Estimates from a network trained on simulations

With ML-r²SCAN, we obtain for the (1-12) surface of Ag2TiTa2WO11 in P-1 a γ_surf of 0.82 J/m².